Rough figures, taken from calculations and perturbed at random.

Within the approximate r2SCAN approximation, the ΔEm for migration in the (0 0 1) plane for diffusion of the Bi_Si-V_Si complex in silicon carbide (SiC) (P6_3mc, #186, 4H, q = +1, unpaired electrons: 2) takes the value 6.49 eV.
Property: work of adhesion Wad for rigid separation; system: Ti3Au on amorphous HfSiO4 (remark: a learned potential made the glass); approximate r2SCAN value: 2.7 J/m².
The approximate r2SCAN data give the E_seg,min for Sb in Ni at 600 K as about -1.12 eV.
Evaluating the energy to transfer the dopant from the GaAs interior to the interface for Fe_Al or Fe_Ga at the Al0.5Ga0.5As/GaAs(001) interface (1.56×10¹⁴ per cm²) with approximate r2SCAN gives about 0.06 eV.
Approximate r2SCAN | N on O's site next to Si on Hf's site in HfO2 (Pca21) | E(d = 4.16 Å) − E(nearest pair) for q = -1 (lowest found) | about 0.26 eV
